Calculated results with some random noise added

m-ZrO2, O vacancy by approximate HSE06 => 0/-1 thermodynamic level (from VBM) 4.62 eV
alpha-quartz SiO2 in P3221, carbon replacing an oxygen atom beside boron in place of one silicon atom by approximate HSE06 (remark: B_Si–C_O(+3) may not be converged; the host may rearrange around B_Si–C_O(+3)) => reaction energy gain for B_Si(+1) + C_O(+2) → B_Si–C_O(+3) 6.07 eV
rhombohedral LaAlO3 in R-3c, Hf replacing an Al atom next to a vacant Al site by approximate HSE06 (remark: the host may rearrange around Hf_Al–v_Al(+1)) => pair binding energy (Hf_Al(+1) + v_Al(0) → Hf_Al–v_Al(+1)) -0.13 eV
monoclinic HfO2 in P21/c, Ti_Hf-Li_i complex by approximate HSE06 => complex binding energy for total charge +1 0.33 eV
Hf0.5Zr0.5O2 in hafnia's polar orthorhombic form, with Hf and Zr in alternate (001) planes, single Ta atom replacing Hf directly beside Al substituting for Hf by approximate HSE06 => CBM-referenced depth of ε(+1/0) 4.58 eV
4H-SiC, complex of S at a site normally held by C and Ti substituting for Si at nearest-neighbour separation by approximate HSE06 => association energy for S_C(+1) + Ti_Si(0) → S_C–Ti_Si(+1) 1.76 eV
GeO2, Cl in interstitial configuration in charge state +1, rutile by approximate r2SCAN => migration barrier (along [0 0 1]) 0.83 eV
diamond cubic Si in Fd-3m, nearest-neighbour pair of an interstitial Li atom and Pt on the Si sublattice by approximate HSE06 => stabilization energy of the pair in Pt_Si(-1) + Li_i(+1) → Pt_Si–Li_i(0) 0.96 eV
zinc-blende BAs, single B vacancy and a single As atom replacing B side by side by approximate HSE06 => Fermi-level-dependent binding energy at the valence band's top 0.75 eV
wurtzite GaN in P63mc, C in place of one Ga atom next to S replacing a N atom by approximate HSE06 => thermodynamic +2/+1 level above the valence band 2.57 eV
β-Ga2O3, Ga-site Al with an adjacent Ga vacancy carrying total charge -3 by approximate HSE06 (remark: r2SCAN's barrier changed by -0.31 eV from the smaller supercell to the larger, so it may not be converged in the cell's size) => migration barrier (along [0 1 0]) 2.27 eV
bixbyite In2O3, Zr_In-Zr_In complex by approximate HSE06 => neutral-state association energy -0.11 eV
Mo in Im-3m, C migration by the interstitial mechanism, bcc by approximate r2SCAN => migration barrier (in all three dimensions) 0.9 eV
SiGe, ordered as zinc blende (the real alloy is random), substitutional B on the Si sublattice next to a Si vacancy by approximate HSE06 (remark: B_Si–v_Si can rearrange into a lower defect; B_Si(-1) can rearrange into a lower defect) => complex binding energy, B_Si(-1) + v_Si(0) → B_Si–v_Si(-1) 0.25 eV
sapphire (Al2O3), C on Al's site next to interstitial O by approximate HSE06 (remark: some electrons of C_Al–O_i(-5) may be the host's own; C_Al–O_i(-5) may not be converged; the host may rearrange around C_Al(-3)) => fixed-charge binding energy for C_Al(-3) + O_i(-2) → C_Al–O_i(-5) -0.2 eV
wurtzite AlN in P63mc, Be on the Al sublattice next to substitutional C on the N site by approximate HSE06 (remark: Be_Al–C_N(+6) can rearrange into a lower defect; Be_Al–C_N(+6) may not be converged; Be_Al–C_N(+4) may not be converged) => +6/+4 ionization level above the VBM -0.43 eV